Properties predicted by machine learning for real and hypothetical materials:

When monoclinic AlZrMg3Hf2N7 (space group Cc) is calculated with ML-r²SCAN (remark: without LO-TO splitting), the top zone-centre optical mode is 730 cm-1.
When rhombohedral Si2O7 (space group R-3m) is calculated with ML-HSE06 (remark: without LO-TO splitting), the top zone-centre optical mode is 1416 cm-1.